Machine-learning estimates, not calculations

Formula; Functional; Remark; Separation work [J m-2]
NaF(100) with a TbMg(110) overlayer; estimated r2SCAN+rVV10; this method failed a lab check: work of separation; 0.45
SrBi2Ta2O9(100) with a HfW2(100) overlayer; estimated r2SCAN+rVV10; this method failed a lab check: work of separation; 4.74
BaMoO3(100) with a Be(0001) overlayer; estimated r2SCAN+rVV10; -; 1.78
Ca2GeO4(101) with a MoGe2(001) overlayer; estimated r2SCAN+rVV10; this method failed a lab check: work of separation; 1.45